Output of a DFT surrogate (not simulated directly).

formula  space group  method  estimated band gap [eV]
tetragonal GeHg2AlS4  #82  ML-HSEsol  0.00
tetragonal Mg2V3Co2Se3S4  #99  ML-hybrid DFT (HSE06)  0.59